These notes report only estimates from a machine-learned model of what the named methods would give, not calculations or measurements. Some random noise has been added.

The entry for a defect pair in SiGe, ordered as zinc blende (the real alloy is random) with the Mg_Si substitutional defect next to the N interstitial records the ML-HSE06 binding energy (neutral pair relative to its separate neutral parts, positive if bound) as 1.0 eV.
At the ML-r2SCAN level, the minimum segregation energy (interface minus semiconductor interior, at the most favourable site) for the Sc_i defect at the junction of TaGe2 (CrSi2 type) and Ge(110) (remark: an idealized interface) is -3.2 eV.
The ML-r2SCAN functional places the minimum segregation energy (interface minus semiconductor interior, at the most favourable site) for N on the Si sublattice at the buried interface of PdGe (MnP type)-covered Si(001) (remark: an idealized interface) at -1.8 eV.
Entry for Sb on a host lattice site placed at the YSb-on-Si(001) interface (remark: an idealized interface): ML-r2SCAN dopant segregation energy (best interface site relative to the semiconductor interior, negative if the interface is preferred) = about -1.62 eV.
The short answer is that the ML-HSE06 incremental binding energy (separate cluster and interstitial minus the combined complex, all neutral) for the Ti_i defect added to a vacant site bordered by two Sn in substitutional positions in Ge is 2.4 eV.
At the ML-HSE06 level, the binding energy (drop in energy from two distant neutral defects to one neutral pair) for the Ta_i defect and an extra Pt atom between lattice sites side by side in ZnS (F-43m) is 2.1 eV.
For a single O vacancy and one P atom in place of a host O atom in adjacent positions in the monoclinic ZrO2 lattice, the binding energy (separated minus paired, all defects neutral) at the ML-HSE06 level of theory is 3.1 eV.
The predicted work of separation for Pt(111) deposited over F at an areal density of 4.2 nm^-2 on GeO2(110) (rutile structure) (remark: not checked against measurements), using ML-r2SCAN, is 0.92 J/m².
Going by ML-HSE06, the defect-pair binding energy for Cu occupying one Ga site directly beside a vacancy on the N sublattice in GaN (remark: all defects neutral) should be 3.96 eV.
For the defect-pair binding energy (all species neutral, positive for attraction) for a defect pair in cubic BN with a single B vacancy next to Nb on the B sublattice, the ML-HSE06 value is about 6.29 eV.
In ML-r2SCAN, the segregation energy (energy change on moving the dopant from inside the semiconductor to its most stable interface site) associated with the Ru interstitial at the boundary between Si(001) and a film of NiGe (MnP type) (remark: an idealized interface) is -2.3 eV.
We consider an overlayer of Ag(111) on Ta-ended TaB2(0001) (aluminium diboride structure) with O at an areal density of 8.7 nm^-2 at the buried interface (remark: this method has passed no lab check, and failed one on pairs that react), for which the ML-r2SCAN+rVV10 relaxed separation energy per unit area is 1.36 J/m2.
If ML-HSE06 is used for the 1NN complex of the B interstitial with the Cu-on-Mg substitution in rock-salt MgO, the resulting association energy (energy released on pairing, with all species neutral) is 5.47 eV.
The relaxed interfacial work of separation obtained with ML-r2SCAN for Cr(110) on YOF(0001) (rhombohedral oxyfluoride structure) with 3.0 Cl atoms per square nanometre trapped beneath the film (remark: not checked against measurements) is 0.1 J/m2.
Using ML-r2SCAN, we find that the dopant segregation energy (positive if the dopant prefers the semiconductor interior to every interface site) for B on the Ge sublattice at the buried interface of NiGa-covered Ge(001) (remark: an idealized interface) is -0.4 eV.
What does ML-r2SCAN+rVV10 give for the relaxed work of adhesion of an overlayer of V(110) on MgAl2O4(001) (spinel structure) with 6.9 atoms of B per square nanometre at the buried interface (remark: this method failed a lab check: a work of adhesion's change between two substrates)? 1.2 J/m².
If you need the interstitial binding energy (relative to the existing neutral cluster and a distant neutral interstitial, positive if bound) for germanium containing Mo at an interstitial site attached to a vacancy with one S on neighbouring lattice sites, ML-HSE06 gives 2.84 eV.
